Machine-learning estimates, not calculations

Formula & Space group & Case & Functional & Migration barrier [eV] \\
\hline
SiC & F-43m & Zr migration by the interstitial mechanism, 3C, charge +1 & estimated r²SCAN & 1.91 \\